{"formula": "Ag₃Te₆Ir₂Pt", "sg": "R3m, rhombohedral", "case": "(112̄0) facet", "xc": "ML-r2SCAN+rVV10", "surface energy σ [J m-2]": 0.7}
{"formula": "Ho₂PtHfOs₆Ir₂", "sg": "P3m1, trigonal", "case": "(0001) facet", "xc": "ML-r2SCAN", "surface energy σ [J m-2]": 2.4}
{"formula": "Mo₃Re", "sg": "Fm3̄m, cubic", "case": "(2 1 1) facet", "xc": "ML-r2SCAN", "surface energy σ [J m-2]": 3.2}
{"formula": "ordered Ti₀.₅Zr₀.₅Te", "sg": "P2₁/c, monoclinic", "case": "(1 0 0) facet", "xc": "ML-r2SCAN", "surface energy σ [J m-2]": 0.4}
{"formula": "Mg₆GaSn₅", "sg": "P2/m, monoclinic", "case": "(0 1 0) facet", "xc": "ML-r2SCAN", "surface energy σ [J m-2]": 0.5}
{"formula": "LiTa11Si24", "sg": "C2", "case": "(100) surface", "xc": "ML-r2SCAN", "surface energy σ [J m-2]": 2.1}
{"formula": "TiV₆Mo₃", "sg": "P2₁/m, monoclinic", "case": "(0 0 1) facet", "xc": "ML-PBEsol", "surface energy σ [J m-2]": 2.8}
{"formula": "K₆Si₁₀O₂₃", "sg": "Amm2, orthorhombic", "case": "(0 5 1) facet", "xc": "ML-r2SCAN", "surface energy σ [J m-2]": 1.2}
{"formula": "Cu₂TiSe₃", "sg": "C2/m, monoclinic", "case": "(4 0 1̄) facet", "xc": "ML-r2SCAN+rVV10", "surface energy σ [J m-2]": 0.4}
{"formula": "Ti2NbAl", "sg": "Pm", "case": "(001) surface", "xc": "ML-r2SCAN", "surface energy σ [J m-2]": 2.1}
{"formula": "La₆Ta₅TiBi₈", "sg": "P6₃/mcm, hexagonal", "case": "(0001) facet", "xc": "ML-r2SCAN+rVV10", "surface energy σ [J m-2]": 1.1}
{"formula": "Cd8O15", "sg": "P-1", "case": "(-111) surface", "xc": "ML-r2SCAN", "surface energy σ [J m-2]": 0.6}
{"formula": "Fe₁₃Pb₂", "sg": "P1̄, triclinic", "case": "(0 1 0) facet", "xc": "ML-r2SCAN", "surface energy σ [J m-2]": 1.3}
{"formula": "MoRe₂C", "sg": "P3̄m1, trigonal", "case": "(0001) facet", "xc": "ML-r2SCAN", "surface energy σ [J m-2]": 2.8}
{"formula": "YCu₄", "sg": "I4/mmm, tetragonal", "case": "(1 0 1) facet", "xc": "ML-r2SCAN", "surface energy σ [J m-2]": 1.5}
{"formula": "CaTiO3", "sg": "I41/a", "case": "(100) surface", "xc": "ML-r2SCAN", "surface energy σ [J m-2]": 1.1}